Machine-learning estimates for real and hypothetical materials (not simulated directly)

a-Te₀.₈₇S₀.₁₃ / ML-r2SCAN with HSE06's shift (remark: a learned potential made the glass; this method failed a lab check) / predicted Tauc gap: 0.49 eV
ZnCdSe (Zn content 50%)/In₀.₄₃₇₅Al₀.₃₁₂₅Ga₀.₂₅As₀.₈₇₅Sb₀.₁₂₅ heterojunction (substrate: In₀.₈₇₅Al₀.₁₂₅As(001)) / ML-HSE06 + spin-orbit coupling (remark: this method failed a lab check) / electron barrier from the first layer into the second: 0.00 eV